formula, theory, remark, eWF [eV]
ReTc/a-SiO2, ML-r²SCAN, a learned potential made the glass; this method failed a lab check, 4.1
Hf3Mg/a-ZrO2, ML-r²SCAN, a learned potential made the glass; this method failed a lab check, 3.6
crystalline Zr3WC4 on amorphous Al2O3, ML-r²SCAN, a learned potential made the glass; this method failed a lab check, 3.8
Ag3Mo/a-Al2O3, ML-r²SCAN, a learned potential made the glass; this method failed a lab check, 4.1
crystalline W3ZrN4/a-ZrO2, ML-r²SCAN, a learned potential made the glass; this method failed a lab check, 4.2
Co3Sc/a-SiO2, ML-r²SCAN, a learned potential made the glass; this method failed a lab check, 3.6
"ReTi/a-ZrO2, with 2 interfacial O atoms per nm²", ML-r²SCAN, a learned potential made the glass; this method failed a lab check, 3.8
"crystalline Ti3AlN4/a-HfO2, with 2 interfacial O atoms per nm²", ML-r²SCAN, a learned potential made the glass; this method failed a lab check, 4.2